## YCr in Cmcm
ML-r²SCAN results
Debye temperature of the mean phonon frequency: 258 K

## EuSbS3 in P2_1/c
ML-r²SCAN results
Debye temperature of the mean phonon frequency: 318 K

## K2InMoF6 in Pmmn
ML-r2SCAN+U results
Debye temperature of the mean phonon frequency: 377 K

## Sn2H3TeTaO3I2 in P-1
ML-r2SCAN+rVV10 results
Debye temperature of the mean phonon frequency: 971 K

## Sb2PtWO7 in I4_1
ML-r2SCAN+rVV10 results
Debye temperature of the mean phonon frequency: 650 K

## Sr2LaSbO6 in P21/c
ML-r²SCAN results
Debye temperature of the mean phonon frequency: 558 K

## KAg(CN)2 in P4/mmm
ML-r²SCAN results
Debye temperature of the mean phonon frequency: 783 K

## Zr2MnFe in P4/mmm
ML-r²SCAN results
Debye temperature of the mean phonon frequency: 280 K

## K2Bi2TeSeS2 in Ibam
ML-r2SCAN+rVV10 results
Debye temperature of the mean phonon frequency: 220 K

## Zr3Tl3Ag3Te3As2S4 in P21/m
ML-r²SCAN results
Debye temperature of the mean phonon frequency: 251 K

## Be3Ga2Si6O18 in C222
ML-r²SCAN results
Debye temperature of the mean phonon frequency: 1053 K

## Ba5Ca3Te8 in R-3m
ML-r2SCAN+rVV10 results
Debye temperature of the mean phonon frequency: 181 K

## Mg2BO3 in Immm
ML-r2SCAN+U results
Debye temperature of the mean phonon frequency: 949 K

## Gd2Cr3O12 in P1
ML-r2SCAN+rVV10 results
Debye temperature of the mean phonon frequency: 766 K

## Sr2YFe3O8 in P-1
ML-r2SCAN+U results
Debye temperature of the mean phonon frequency: 603 K

## Zn2Si2AsP3 in C2
ML-r²SCAN results
Debye temperature of the mean phonon frequency: 517 K

## InScF6 in R-3
ML-r²SCAN results
Debye temperature of the mean phonon frequency: 523 K

## La2RhCrO6 in P2_1/c
ML-r²SCAN results
Debye temperature of the mean phonon frequency: 628 K

## CuCa(SeO4)2 in P2_1/c
ML-r²SCAN results
Debye temperature of the mean phonon frequency: 749 K

## Au2P in P4/nmm
ML-r²SCAN results
Debye temperature of the mean phonon frequency: 285 K

## K5Rb3Mg6H20 in R3m
ML-r²SCAN results
Debye temperature of the mean phonon frequency: 1082 K

## Ca3MgAg2 in P4/mmm
ML-r²SCAN results
Debye temperature of the mean phonon frequency: 227 K

## GaInO3 in P6_3/mmc
ML-r2SCAN+U results
Debye temperature of the mean phonon frequency: 688 K

## Bi3ScS6 in R-3
ML-r²SCAN results
Debye temperature of the mean phonon frequency: 311 K

## CaCo3C in Pm-3m
ML-r²SCAN results
Debye temperature of the mean phonon frequency: 508 K

## tripotassium antimonide in Fm-3m
ML-r2SCAN+rVV10 results
Debye temperature of the mean phonon frequency: 160 K

## Bi4S3 in R-3m
ML-r2SCAN+rVV10 results
Debye temperature of the mean phonon frequency: 225 K

## CuIn2SnS2 in I-4m2
ML-r2SCAN+rVV10 results
Debye temperature of the mean phonon frequency: 282 K

## Tm2S3 in R-3c
ML-r²SCAN results
Debye temperature of the mean phonon frequency: 349 K

## MgRuF6 in R-3
ML-r2SCAN+U results
Debye temperature of the mean phonon frequency: 597 K

## MoPd7 in Fm-3m
ML-r²SCAN results
Debye temperature of the mean phonon frequency: 270 K

## zinc iron oxide in P2_1/m
ML-r2SCAN+U results
Debye temperature of the mean phonon frequency: 655 K